Predictions of a model fitted to DFT for known or invented materials:

Calculations on BePt$_{4}$S$_{5}$ in No. 119 with ML-HSEsol yield a static permittivity of 11. Calculations on the (110) surface of LiAl2GaAg2Te6 in I-4m2 with ML-DFT (r2SCAN) yield a surface energy of 0.3 J/m2. Calculations on Li$_{3}$Mg$_{6}$SbAs$_{2}$I$_{6}$ in No. 8 with ML-r2SCAN+rVV10 yield a hole mass of 1.3 m_e. Calculations on amorphous Co75Nb14B11 with ML-DFT (r2SCAN) (remark: a learned potential made the glass) yield a formation energy of 0.1 eV/atom. Calculations on a pair of Ge_Mn and Mn_Ge antisite defects in MnGe in No. 198 (charge: 0) with ML-DFT (r2SCAN) yield an energy to exchange two nearby atoms of 1.7 eV. With ML-DFT (r2SCAN), we obtain for YAu2Si2 in I4/mmm a plasma frequency of 5.0 eV. With ML-DFT (r2SCAN), we obtain for KTa$_{2}$Cr$_{2}$Si$_{8}$N$_{16}$ in No. 38 a shear modulus of 56 GPa. With ML-DFT (r2SCAN), we obtain for crystalline Mo3PdN4 on amorphous ZrO2 with 4.5 O/nm² between them (remark: a learned potential made the glass; this method failed a lab check) an effective work function of 5.0 eV. Calculations on amorphous Si$_{0.47}$S$_{0.42}$As$_{0.11}$ with an ML model of a learned potential yield a density of 2.3 g/cm³. Calculations on the β-Al$_{0.5}$In$_{0.25}$Ga$_{1.25}$O$_{3}$/β-(Al$_{0.75}$In$_{0.25}$)$_{2}$O$_{3}$ interface on β-Al$_{0.5}$Ga$_{1.5}$O$_{3}$(001) with an ML model of a dielectric-dependent hybrid with spin–orbit coupling (remark: this method failed a lab check) yield a hole barrier from the first layer into the second of 0.3 eV. Calculations on a neutral B monovacancy in Mg$_{3}$(BO$_{3}$)F$_{3}$ in No. 176 (under boron-rich conditions) with ML-r2SCAN+rVV10 yield a defect formation energy of 11.4 eV. Calculations on the LaSeF(0001)/CuGaS$_{2}$(110) heterojunction with ML-r2SCAN+rVV10 with HSE06 band edges yield a valence offset (film less substrate) of -0.1 eV. Calculations on CuAu(001) on top of PdCoO$_{2}$(0001), coincidence cell 2 with ML-r2SCAN+rVV10 (remark: this method failed a lab check) yield a work of separation of 4.7 J/m². Calculations on a substitutional Ti impurity at the Nb site in Bi$_{7}$Nb$_{3}$O$_{18}$ in No. 1 (Δμ at the growth limit of lowest defect ΔH$_{f}$) with ML-r2SCAN with HSE06 band edges (remark: further charges may be stable) yield a formation energy with Fermi level in mid gap of -0.5 eV. With ML-r2SCAN with HSE06 band edges, we obtain for the ScIr$_{2}$–GaN(10$\bar{1}$0) interface (remark: this method failed a lab check) an electron barrier of 1.3 eV. With ML-r2SCAN with HSE06 band edges, we obtain for the FeAs–BP(110) interface (remark: this method failed a lab check) an electron barrier of 1.2 eV. With ML-r2SCAN+rVV10 with HSE06 band edges, we obtain for the CeO$_{2}$(111)/SiO$_{2}$(100) (P4$_{1}$2$_{1}$2) heterojunction a valence offset (film less substrate) of 0.6 eV. With ML-hybrid DFT (HSE06), we obtain for Ba$_{3}$Lu$_{2}$O$_{6}$ in No. 138 a predicted band gap of 3.9 eV. With ML-DFT (r2SCAN), we obtain for a CaNi$_{4}$P$_{3}$(100) slab in No. 62 a surface energy of 1.1 J/m2. Calculations on Ir2P on AlGaN2(000-1) with ML-DFT (r2SCAN) yield an interface energy of 1.8 J/m². With ML-hybrid DFT (HSE06), we obtain for H$_{4}$C$_{11}$Se$_{12}$S$_{4}$N$_{6}$ in No. 99 a predicted band gap of 1.6 eV. Calculations on Bi$_{2}$P$_{4}$O$_{13}$ in No. 15 with ML-DFT (r2SCAN) yield a static permittivity of 13. With ML-DFT (r2SCAN), we obtain for NiW3O10 in P42/mnm an electronic permittivity by r2SCAN of 6.0. With ML-hybrid DFT (HSE06), we obtain for Mg$_{2}$Ti(CN$_{2}$)N$_{2}$ in No. 12 an electronic permittivity of 5.8.